Properties predicted by machine learning for real and hypothetical materials (not calculations)

A Nᵢ center in DySb₂AsSe₆ (P2₁/m) was studied in an ML model of the study of a defect (r2SCAN, against HSE06's band edges) (remark: further charges may be stable), where its defect's formation energy in mid-gap, under the growth that favours it equals 2.78 eV.
A neutral B vacancy in NbB (I41/amd) (B-rich) was studied in ML-r2SCAN, where its formation energy equals 2.66 eV.
Within ML-r2SCAN+rVV10 with HSE06 band edges, Pd (110)/monolayer TiS₃ (remark: this method failed a lab check) is found to have an electron barrier of 0.35 eV.
crystalline Ti₃WN₄ on amorphous HfO₂, with 2 interfacial O atoms per nm² was studied in ML-r2SCAN (remark: a learned potential made the glass; this method failed a lab check), where its effective work function equals 4.25 eV.
Within ML-r2SCAN, largely disordered Pb₃Ca on amorphous ZrO₂ (remark: a learned potential made the glass; this method failed a lab check) is found to have an effective work function of 3.65 eV.
Within ML-r2SCAN+rVV10 with HSE06 band edges, TiN (100)/monolayer α-In₂Se₃ (tetrahedral In down) (remark: this method failed a lab check) is found to have an electron barrier of -0.11 eV.
Within ML-r2SCAN+rVV10, two-layer NbTe₄I (remark: this method failed a lab check) is found to have a work of separation of 0.284 J/m².
amorphous Si15Te78Se7 was studied in an ML model of a learned potential, where its density equals 5.00 g/cm³.
Within ML-r2SCAN on a learned potential's paths, Zn migration by the vacancy mechanism in Ru2Zn3 (C2/m) (path: the easiest) is found to have a migration barrier of 0.55 eV.
The (311) surface of Sr2HfSnO6 (Fm-3m) (from the bulk band edges) was studied in ML-HSE06, where its ionization potential equals 6.21 eV.
Within ML-HSE06, SnYKS₄ (P2₁) is found to have an electronic permittivity of 4.44.
Within ML-HSE06, YBiTe2O4 (R-3m) is found to have an estimated band gap of 0.06 eV.
Within ML-r2SCAN, NiTiHf metallic glass (atomic ratio Ni:Ti:Hf = 72:18:10) (remark: a learned potential made the glass) is found to have a formation energy of -0.30 eV/atom.
Within ML-HSE06, a Mg_C center in cubic diamond (C) (remark: further charges may be stable) is found to have a transition level above valence band (+1/0) of 1.26 eV.
amorphous Ti48Al27Y16Zr9 oxynitride with 17% N was studied in ML-r2SCAN+rVV10 (remark: a learned potential made the glass), where its formation energy equals -3.10 eV/atom.
Mg on Cu's site in Cu2Al2Se3S (C2) (in the growth that favours it most) was studied in ML-r2SCAN with HSE06 band edges (remark: further charges may be stable), where its formation energy with Fermi level in mid gap equals 0.84 eV.
Within ML-HSE06, F on O's site in NaNO (P21/c) (remark: further charges may be stable) is found to have a transition level above valence band (0/-1) of 2.57 eV.
Within ML-r2SCAN+rVV10, Mo (110) grown on Ca₂AsI (101̄4), fit 3 (remark: this method failed a lab check) is found to have a work of separation of 1.47 J/m².
Within ML-r2SCAN, In₅KSe₈ (Fmmm) is found to have a hole mass of 0.97 m_e.
two-layer Nb₃IrS₈ was studied in ML-r2SCAN+rVV10 (remark: this method failed a lab check), where its work of separation equals 0.354 J/m².
a-Al–Si–B–O–N (23.4 at.% Al, 11.3 at.% Si, 8.7 at.% B, 28.3 at.% O and 28.3 at.% N) was studied in ML-r2SCAN+rVV10 (remark: a learned potential made the glass), where its formation energy equals -2.03 eV/atom.
Within ML-r2SCAN with HSE06 band edges, WIr3 on Si(111), with segregated Ca (remark: this method failed a lab check) is found to have an electron barrier of 0.54 eV.
Within ML-r2SCAN+rVV10, TaN (112̄0) [P6̄2m] grown on Cs₂TeCl₆ (100), fit 2 (remark: this method failed a lab check) is found to have a work of separation of 0.18 J/m².
Cu₂ZnSnS₄ (100)/tetragonal PbTiO₃ (100) was studied in ML-r2SCAN+rVV10 with HSE06 band edges, where its valence offset (film less substrate) equals -0.29 eV.